crystal	symmetry	case	theory	remark	result
non-crystalline Si0.46B0.45Mg0.09O1.69	-	-	ML-r²SCAN with HSE06's shift	a learned potential made the glass; this method failed a lab check	estimated Tauc gap 7.57 eV
orthorhombic Ba4InP2F9	Pmc21	-	ML-DFT (r2SCAN)	-	bulk modulus 43.8 GPa
Ge/Si0.6875Ge0.1875Sn0.125 heterojunction, strained to Si0.375Ge0.625 (001)	-	-	ML-HSE06 + SOC	this method failed a lab check	hole barrier from the first layer into the second 0.41 eV
GdCr4Al8	I4/mmm	-	ML-DFT (r2SCAN)	-	bulk modulus 97 GPa
(110)-oriented tetragonal Na2GaAlS4 surface	I-42m	-	ML-DFT (r2SCAN)	-	ionization energy 4.38 eV
RuO2(110)/single-layer MoSi2N4 junction	-	-	ML-r²SCAN+rVV10 with HSE06 band edges	this method failed a lab check	electron barrier 1.49 eV
hexagonal Sn6W2S3O9	P-6	T = 300 K	ML-DFT (r2SCAN)	-	isotopically pure lattice thermal conductivity 1.38 W/(m K)
a-Fe0.61B0.23Si0.16	-	-	ML-DFT (r2SCAN)	a learned potential made the glass	formation energy -0.05 eV/atom